cubic magnesium indium tin sulfide (MgInSn6S8) [Fm-3m] / ML-DFT-r2SCAN / bulk modulus K 61 GPa
triclinic NaBe4Co2Ni3O12 [P1] / ML-r2SCAN+U / bulk modulus K 193 GPa
triclinic CaYGaSiPbO7 [P-1] / ML-r2SCAN+rVV10 / bulk modulus K 107 GPa
cubic intermetallic Sc4Ta5W4Al3 [Fm-3m] / ML-DFT-PBEsol / bulk modulus K 154 GPa
tetragonal C8H10I2MnN4O2 [P4mm] / ML-r2SCAN+rVV10 / bulk modulus K 15.6 GPa
triclinic copper magnesium oxide (Cu3Mg4O7) [P1] / ML-r2SCAN+U / bulk modulus K 157 GPa
hexagonal niobium gold cobalt carbide (Nb4AuCoC2) [P-6m2] / ML-DFT-r2SCAN / bulk modulus K 205 GPa
monoclinic As4Bi [C2/m] / ML-DFT-r2SCAN / bulk modulus K 30.3 GPa
tetragonal LaY3Ni4Ge8Ir4 [P-42m] / ML-DFT-r2SCAN / bulk modulus K 143 GPa
cubic titanium cobalt germanide (Ti6Co16Ge7) [Fm-3m] / ML-DFT-r2SCAN / bulk modulus K 185 GPa
hexagonal intermetallic Ba4Pt2CuZn [P-6m2] / ML-DFT-PBEsol / bulk modulus K 20.6 GPa
monoclinic Na4MgGe2Se6 [C2] / ML-DFT-r2SCAN / bulk modulus K 29.2 GPa
Zr3Ag4Sn4 [I-42m] / ML-DFT-r2SCAN / bulk modulus K 92 GPa
KOsO4 [I41/a] / ML-DFT-r2SCAN / bulk modulus K 24.9 GPa
NaFe3 [Cmcm] / ML-DFT-PBEsol / bulk modulus K 57 GPa
NaH7C6IBrO6 [Cm] / ML-r2SCAN+rVV10 / bulk modulus K 17.9 GPa